Output of a DFT surrogate for possibly hypothetical materials (not first-principles results)

Task: estimate the ML-r2SCAN+rVV10 result for orthorhombic Mg₄Te₃Se [Pmm2, no. 25] (remark: without LO-TO splitting).
Answer: highest optical phonon frequency at Γ 292 cm⁻¹